crystal, method, remark, work of separation [J m-2]
tellurium dioxide (101) (paratellurite structure)/titanium nitride (001) interface, ML-r²SCAN+rVV10, this method failed a lab check, 1.38
yttrium oxide (110) (bixbyite structure)/osmium(0001) interface, ML-r²SCAN+rVV10, this method failed a lab check, 1.46
sodium tantalate (001) (orthorhombic perovskite structure)/nickel monoaluminide (110) interface, ML-r²SCAN+rVV10, this method failed a lab check, 1.01
scandium disilicate (111) (thortveitite structure)/lead(001) interface, ML-r²SCAN+rVV10, this method failed a lab check, 0.35
strontium fluoride (111) (fluorite structure)/nickel(111) interface, ML-r²SCAN+rVV10, this method failed a lab check, 0.55
molybdenum dioxide (010) (tugarinovite structure)/tungsten(110) interface, ML-r²SCAN+rVV10, this method failed a lab check, 3.19
germanium dioxide (0001) (quartz structure)/tungsten(110) interface, ML-r²SCAN+rVV10, this method failed a lab check, 1.32
Sr-terminated strontium zirconate (101) (orthorhombic perovskite structure)/scandium trialuminide (111) interface, ML-r²SCAN+rVV10, this method failed a lab check, 1.12
Rh(111) on TaN(10−10) (tungsten carbide structure), ML-r²SCAN+rVV10, this method failed a lab check, 2.90
Na(110) on CaMoO4(001) (scheelite structure), ML-r²SCAN+rVV10, this method failed a lab check, 0.64
silicon nitride (10−10) (β-silicon nitride structure)/magnesium(0001) interface, ML-r²SCAN+rVV10, this method failed a lab check, 2.20
TaN-terminated ditantalum nitride (11−21) (ε-Fe2N structure)/lanthanum(001) interface, ML-r²SCAN+rVV10, this method failed a lab check, 2.60
dimolybdenum nitride (001) (anti-anatase structure)/rhodium(001) interface, ML-r²SCAN+rVV10, this method failed a lab check, 4.41
TiN(001) on Ti-ended Ti2AlC(0001) (211 MAX structure), ML-r²SCAN+rVV10, this method failed a lab check, 2.97
AgMg(110) on TiN(001) (rock salt structure), ML-r²SCAN+rVV10, this method failed a lab check, 1.31
barium oxide (110) (rock salt structure)/tungsten(110) interface, ML-r²SCAN+rVV10, this method failed a lab check, 1.75
TaN-terminated tantalum nitride (10−11) (tungsten carbide structure)/lead(111) interface, ML-r²SCAN+rVV10, this method failed a lab check, 1.53
diniobium carbide (01−11) (anti-CdI2 structure)/gallium(010) interface, ML-r²SCAN+rVV10, this method failed a lab check, 2.76
MoN-terminated molybdenum mononitride (11−20) (δ-MoN structure)/thallium(0001) interface, ML-r²SCAN+rVV10, this method failed a lab check, 1.62
Si-terminated trimolybdenum silicide (110) (A15 structure)/chromium(110) interface, ML-r²SCAN+rVV10, this method failed a lab check, 4.05
alumina(11−20) (corundum structure)/calcium(001) interface, ML-r²SCAN+rVV10, this method failed a lab check, 1.42
hafnium oxide (101) (tetragonal zirconia structure)/titanium aluminide (101) interface, ML-r²SCAN+rVV10, this method failed a lab check, 1.66
calcium fluoride (110) (fluorite structure)/Pt3Sn(111) interface, ML-r²SCAN+rVV10, this method failed a lab check, 0.57
beryllium oxide (11−20) (wurtzite structure)/copper(001) interface, ML-r²SCAN+rVV10, this method failed a lab check, 0.69
W(110) on Bi2O3(−101) (bismite structure), ML-r²SCAN+rVV10, this method failed a lab check, 2.29
magnesium silicon nitride (100) (β-NaFeO2 structure)/cadmium(0001) interface, ML-r²SCAN+rVV10, this method failed a lab check, 1.15
molybdenum disilicide (001) (molybdenum disilicide structure)/palladium(111) interface, ML-r²SCAN+rVV10, this method failed a lab check, 4.58
Ti-terminated Ti2AlN(0001) (211 MAX structure)/antimony(0001) interface, ML-r²SCAN+rVV10, this method failed a lab check, 2.17
Nb(110) on CoSi2(110) (fluorite structure), ML-r²SCAN+rVV10, this method failed a lab check, 4.49
Fe(110) on C-ended W2C(110) (ζ-Fe2N structure), ML-r²SCAN+rVV10, this method failed a lab check, 3.91
Al-terminated Nb2AlC(0001) (211 MAX structure)/gold(001) interface, ML-r²SCAN+rVV10, this method failed a lab check, 3.51
tantalum disilicide (0001) (C40 structure)/gold(001) interface, ML-r²SCAN+rVV10, this method failed a lab check, 2.93